Machine-learning estimates, not calculations

At the ML-estimated HSE06 level, a complex of a Cl_N substitution and a Ga atom occupying a Si site in Si2N2O (Cmc21) (remark: shallow levels aren't counted) shows a ε(+1/-1) referenced to the valence band edge of 4.42 eV. According to estimated HSE06, a complex of C on the Zn sublattice and the Si_Zn substitutional defect at nearest-neighbour separation in wurtzite ZnO (P63mc) (remark: shallow levels aren't counted) has a transition level above valence band (+4/+2) of 1.44 eV. According to ML-HSE06, Fe at an interstitial site as a nearest neighbour of the N monovacancy in wurtzite AlN (remark: shallow levels aren't counted) has a ε(-1/-2) referenced to the valence band edge of 5.41 eV. According to ML-estimated HSE06, a single Cu interstitial with a single Zn atom replacing Hf as its nearest neighbour in HfZrO4 (Pc) (an ordered alloy) (remark: shallow levels aren't counted) has a E(0/-1) − E_VBM of 2.92 eV. At the estimated HSE06 level, the 1NN complex of N at a site normally held by Si with Sc on the Si sublattice in 4H-SiC (P63mc) (remark: shallow levels aren't counted) shows a transition level above valence band (+1/0) of 0.26 eV. According to ML-estimated HSE06, the P_Hf-Be_i pair in monoclinic HfO2 (P21/c) (remark: shallow levels aren't counted) has a ε(+1/-1) above the valence band maximum of 4.26 eV. According to ML-estimated HSE06, a nearest-neighbor pair of a chlorine atom at an interstitial site and fluorine replacing an oxygen atom in beta-Ga2O3 (C2/m) (remark: shallow levels aren't counted) has a transition level above valence band (+2/+1) of 2.27 eV. According to ML-HSE06, a chlorine atom occupying an oxygen site paired with a cobalt interstitial in theta-Al2O3 (C2/m) (remark: shallow levels aren't counted) has a +1/0 level, VBM-referenced of 5.23 eV. According to estimated HSE06, Mg at a site normally held by Si immediately neighbouring Y substituting for Si in β-Si3N4 (remark: shallow levels aren't counted) has a thermodynamic charge transition level (0/-1) from the valence band of 1.09 eV. According to ML-predicted HSE06, P at an O site paired with a vacant O site in rutile TiO2 (remark: shallow levels aren't counted) has a E(+8/+7) − E_VBM of 0.53 eV. At the ML-HSE06 level, an extra N atom between lattice sites adjacent to the C_Si substitutional defect in α-quartz SiO2 (P3221) (remark: shallow levels aren't counted) shows an energy of the 0/-1 transition above the valence band top of 4 eV. According to estimated HSE06, C on N's site next to Ti on Ga's site in hexagonal GaN (remark: shallow levels aren't counted) has a +1/0 ionization level above the VBM of 0.11 eV. At the ML-predicted HSE06 level, C on the Sn site next to Mg in place of one Sn atom in litharge-type SnO (remark: shallow levels aren't counted) shows a +2/0 thermodynamic level (from VBM) of 0.08 eV. At the ML-predicted HSE06 level, Ga at a site normally held by Mg with an interstitial Cl atom as its nearest neighbour in MgO (Fm-3m) (remark: shallow levels aren't counted) shows a ε(0/-2) above the valence band maximum of 5.9 eV. At the surrogate HSE06 level, the 1NN complex of Pt occupying one C site with S on the C sublattice in diamond (remark: shallow levels aren't counted) shows a thermodynamic +1/0 level above the valence band of 1.91 eV. According to ML-estimated HSE06, a nearest-neighbor pair of an O interstitial and a Re atom occupying a Zr site in zircon, ZrSiO4 (remark: shallow levels aren't counted) has an energy of the +1/0 transition above the valence band top of 3.1 eV. According to surrogate HSE06, Hf on the Ge site next to W in place of one Ge atom in α-quartz GeO2 (P3121) (remark: shallow levels aren't counted) has a transition level above valence band (+1/0) of 3.48 eV. At the surrogate HSE06 level, F on Te's site next to Zr on Zn's site in zinc-blende ZnTe (remark: shallow levels aren't counted) shows a thermodynamic +1/-1 level above the valence band of 1.58 eV. According to surrogate HSE06, a single Na interstitial in the first coordination shell of the F_i defect in monoclinic ZrO2 (remark: shallow levels aren't counted) has a ε(+1/0) above the valence band maximum of 1.11 eV. At the surrogate HSE06 level, the W_La substitutional defect as a nearest neighbour of Al at a site normally held by La in hexagonal La2O3 (P-3m1) (remark: shallow levels aren't counted) shows a ε(-2/-3) above the valence band maximum of 4.75 eV. At the estimated HSE06 level, Te on Si's site next to interstitial Cr in silicon (remark: shallow levels aren't counted) shows a ε(+1/0) referenced to the valence band edge of 1.1 eV. At the ML-predicted HSE06 level, As on O's site next to Cd on Ga's site in InGaZnO4 (P2/m) (an ordered alloy) (remark: shallow levels aren't counted) shows a ε(+5/+4) above the valence band maximum of 0.09 eV. At the estimated HSE06 level, substitutional Te on the As site in the first coordination shell of Ag at a site normally held by Al in zinc-blende AlAs (F-43m) (remark: shallow levels aren't counted) shows a thermodynamic charge transition level (0/-1) from the valence band of 0.77 eV. At the ML-estimated HSE06 level, substitutional Ti on the Cu sublattice beside Na at a Cu site in cuprite (Cu2O) (remark: shallow levels aren't counted) shows a ε(+1/0) referenced to the valence band edge of 1.85 eV. At the ML-estimated HSE06 level, a nearest-neighbor pair of a Zr atom occupying an Al site and a F atom occupying an O site in rhombohedral LaAlO3 (remark: shallow levels aren't counted) shows a (+2/0) level measured from the valence band maximum of 5.19 eV. At the estimated HSE06 level, Ag on Be's site next to Na on Be's site in α-BeO (remark: shallow levels aren't counted) shows a ε(-1/-2) above the valence band maximum of 3.53 eV. At the ML-HSE06 level, a vanadium interstitial defect adjacent to a hydrogen interstitial defect in h-boron nitride (P6₃/mmc, #194) (remark: shallow levels aren't counted) shows a transition level above valence band (+1/0) of 3.6 eV. According to ML-HSE06, a complex of Li at a Ga site and a Mn atom at an interstitial site in zinc-blende GaAs (remark: shallow levels aren't counted) has a ε(0/-1) − E_V of 1.03 eV. According to ML-estimated HSE06, silicon at an arsenic site beside aluminum in place of one boron atom in zinc-blende BAs (remark: shallow levels aren't counted) has a ε(0/-1) − E_V of 0.2 eV. According to ML-HSE06, the first-neighbour pair formed by one W atom in place of a host Sn atom and N substituting for O in rutile SnO2 (P42/mnm) (remark: shallow levels aren't counted) has a ε(+7/+6) above the valence band maximum of 0.12 eV. According to surrogate HSE06, interstitial C next to interstitial Cu in zinc-blende SiGe (F-43m) (an ordered alloy) (remark: shallow levels aren't counted) has a thermodynamic +1/0 level above the valence band of 0.47 eV. At the surrogate HSE06 level, one F atom in place of a host O atom next to the Ga_Sc substitutional defect in cubic Sc2O3 (Ia-3) (remark: shallow levels aren't counted) shows a transition level above valence band (+1/-1) of 4.83 eV.